PdCuBi4 (P4/mmm, #123) | ML-r2SCAN+rVV10 | small-sphere absorption in water over the 700–1350 nm range 3.46 μm²/μm³
Ca3La4In2 (C2/m) | ML-r2SCAN | small-sphere absorption in water over the 700–1350 nm range 4.71 μm²/μm³
TiAl10GaPd8 (P-42m, #111) | ML-r2SCAN | small-sphere absorption in water over the 700–1350 nm range 5.40 μm²/μm³
RuIr3Si7 (R-3c, #167) | ML-r2SCAN | small-sphere absorption in water over the 700–1350 nm range 7.07 μm²/μm³
Sc4PdIn3 (P4/mmm, #123) | ML-r2SCAN | small-sphere absorption in water over the 700–1350 nm range 7.01 μm²/μm³
Au5P (C2, #5) | ML-r2SCAN | small-sphere absorption in water over the 700–1350 nm range 4.06 μm²/μm³
Sr2Ca3Ge3SbAu (P31m, #157) | ML-r2SCAN | small-sphere absorption in water over the 700–1350 nm range 2.46 μm²/μm³
Pm3Pd20As6 (Fm-3m, #225) | ML-r2SCAN | small-sphere absorption in water over the 700–1350 nm range 6.39 μm²/μm³